Estimates, from a fitted model

# ML-estimated band gap [electron volts]; ML-estimated static dielectric constant; ML-estimated compression modulus [GPa]; ML-estimated Debye θ [kelvins]; ML-estimated temperature of fusion [kelvins]
Cs3BAs2: 1.90 9 13.7 114 846
Al2SiPbSe6: 2.29 18 32.8 202 1139
FeBa3SbH6O10: 2.64 13 62 325 1060
ZnCa3S2Cl4: 4.42 9 36.6 286 1129
Ag3Er2CsSe5 (Cmcm): 1.83 14 44.5 191 1343
LaAl0.3Ga0.7O3: 4.80 25 171 491 1918
AgSmBaSe3: 2.04 15 46.8 208 1498
AgDySrSe3: 2.14 14 51 218 1508
Al0.135Ga0.365In0.5P0.2As0.8: 1.28 13 69 292 1240
Zr0.25Hf0.75V2O7 (Pa-3): 2.86 14 54 355 1619
Ta0.96Nb0.04O2: 0.31 27 238 469 2249
Sr2PrTa3O11: 4.02 35 123 402 1986
Ag3In3Zn2S8: 2.11 9 56 230 1251
Cu1.77Ag0.23CdSnSe4: 0.93 13 58 216 1023
Co2CuP0.83S3.17: 0.91 14 100 376 1252
KSc0.4B1.6F7: 8.89 4.3 15.4 268 512
SrDyBr5O15: 4.91 8 31.8 250 722
SmKP2S6: 2.84 11 28.7 226 1085
CsSc0.95Fe0.05Se2O6: 3.60 9 34.0 269 1131
PrSb5Se5S4: 1.02 73 37.4 205 970
CsPbI0.9Br2.1: 2.20 20 14.1 115 786
Fe2KCl5: 3.27 6.3 20.3 208 792
ZnFe0.7Ga1.3O4: 2.43 13 183 547 1683
LiYbGa2Se5: 1.90 12 40.6 209 1214
NaH3Te2O6: 4.17 9 29.2 278 694
SrO0.82F0.18: 5.99 14 83 393 2511
V6TlBa9AsO26: 3.05 13 64 316 1602
InLiBaSe3: 2.52 12 35.0 208 1216
CoIn2O4: 2.34 10 177 421 2100
TePb2S: 0.34 250 45.7 173 1192
FeV2Se4: 0.56 18 72 266 1378
DyCuHgSe3: 1.42 17 52 180 1228